Estimates from a network trained on simulations for materials that may not exist

Q: What does ML-r2SCAN give for Tb<sub>16</sub>WP<sub>15</sub> [Im-3m]?
A: The formation energy per atom is -1.7 eV per atom.

Task: estimate the ML-r2SCAN+rVV10 result for Tl5Cr4Hg2Te11 [Pmmn].
Answer: formation energy per atom -0.4 eV per atom

Q: What does ML-r2SCAN give for NiPd<sub>4</sub>Cu<sub>3</sub> [Im-3m]?
A: The formation energy per atom is -0.1 eV per atom.

Q: What does ML-r2SCAN give for Al8FeCu7Pt8 [I4/mmm]?
A: The formation energy per atom is -0.7 eV per atom.

Task: estimate the ML-r2SCAN result for Sc<sub>6</sub>GaFe<sub>2</sub>Ag<sub>2</sub>Rh<sub>4</sub> [Cmmm].
Answer: formation energy per atom -0.6 eV per atom

Task: estimate the ML-r2SCAN+rVV10 result for CH<sub>2</sub>O<sub>2</sub>F<sub>2</sub>·HF [P2<sub>1</sub>].
Answer: formation energy per atom -1.4 eV per atom

Task: estimate the ML-r2SCAN result for Fr<sub>2</sub>LiCdF<sub>6</sub> [Pc].
Answer: formation energy per atom -2.5 eV per atom

Q: What does ML-r2SCAN give for CoSbSe [P2<sub>1</sub>3]?
A: The formation energy per atom is -0.3 eV per atom.

Q: What does ML-r2SCAN+U give for NiSn3(AsO4)4 [Pm]?
A: The formation energy per atom is -1.5 eV per atom.

Q: What does ML-HSE06 give for K<sub>6</sub>PbMgLa<sub>4</sub>S<sub>12</sub> [P-1]?
A: The formation energy per atom is -1.7 eV per atom.

Q: What does ML-r2SCAN give for Ti<sub>5</sub>Ir<sub>4</sub>Zn [P4/mmm]?
A: The formation energy per atom is -0.8 eV per atom.

Task: estimate the ML-r2SCAN result for Ba<sub>4</sub>Na<sub>3</sub>Pa<sub>2</sub>Ag<sub>3</sub>O<sub>12</sub> [P-1].
Answer: formation energy per atom -2.5 eV per atom